Estimates from a network trained on simulations for possibly hypothetical materials.

hexagonal NbAu2 (10-11)/cubic RuSi (110) was studied in ML-r2SCAN+rVV10 with HSE06 band edges (remark: this method failed a lab check), where its ΦBn equals 0.4 eV.
melt-quenched amorphous silicon magnesium oxynitride (Mg/(Si+Mg) = 0.13, N/(N+O) = 0.28) was studied in ML-r2SCAN (remark: a learned potential made the glass), where its ΔEf equals -2.3 eV/atom.